formula, space group, method, predicted band gap E_g [eV]
Sr2Lu2Mn6O11, #12, ML-HSE, 2.87
TlCd2Cl5, #14, ML-HSE, 4.46
CuMn5S8, #75, ML-HSE, 0.00
RuTaO5, #129, ML-HSE, 0.96
Ba2La2Se5, #64, ML-HSE, 2.21
Al6CrGaFe6, #11, ML-HSE, 0.00
Na2Mg3F8, #63, ML-HSE, 8.94
ordered Ba0.375Sr1.125Ca0.5Ge, #25, ML-HSE, 0.49
SrMgSiO4, Pnma, ML-HSE, 6.04
Ag4Ni3As2O10, C2/m, ML-HSE, 2.00
Bi11Ga20WO48, #22, ML-HSE, 1.22
Ba3(BO3)2, #193, ML-HSE, 4.98
Sr2ZnSb2N10, #59, ML-HSE, 2.23
Ac3LaB4O12, Cc, ML-HSE, 6.44
K2AmMoO4(VO4), #73, ML-HSE, 3.01
ordered K0.5Na0.5YO2, #63, ML-HSE, 5.23
CaHgO2, #12, ML-DD-RSH-CAM with spin-orbit coupling, 4.97
C15H9I2CuO3, P-1, ML-HSE, 2.26
PbIn2O5, Cmcm, ML-DD-r²SCANH with spin-orbit coupling, 2.47
ordered KNaCd0.5Hg0.5Br4, #15, ML-DD-r²SCANH with spin-orbit coupling, 4.44
Ca2GaZr2N5, #156, ML-HSE, 1.56
Ba3As2S6, #161, ML-GW (G₀W₀@r²SCAN), 3.62
Si4Te3Se2S3, Amm2, ML-G0W0 with spin-orbit coupling, 2.67
Cs3Pb2Br7, I4/mmm, ML-HSE, 2.50
Th2TaN4Cl, #59, ML-HSE, 2.26
BaRuF8, #162, ML-HSE, 2.42
CuSrO2, #67, ML-GW (G₀W₀@r²SCAN), 1.82
YCrO4F, C2/m, ML-HSE, 3.86
Hg3SbSe4I, #186, ML-HSE, 1.89
Sr2TiS3F2, #129, ML-HSE, 1.21
Cd3SeS2, P-3m1, ML-HSE, 0.73
ordered K2Mg0.5Cd0.5Sn, #187, ML-HSE, 0.21